Surrogate-model predictions for real and hypothetical materials (not calculations)

a-B0.55Ca0.26Zr0.19O1.337N0.085; ML-r²SCAN with HSE06's shift (remark: a learned potential made the glass; this method failed a lab check); predicted E_Tauc: 5.19 eV
monoclinic K3Sr2SbO6 (space group C2/m), point defect V_Sb; ML-r²SCAN with HSE06 band edges (remark: further charges may be stable); (0/-1) defect level above the top of the valence band: 1.88 eV